amorphous silicon aluminum oxynitride (Si0.78Al0.22O0.756N0.756) by ML-r2SCAN with HSE06's shift (remark: a learned potential made the glass; this method failed a lab check) → estimated optical band gap (Tauc) 5.2 eV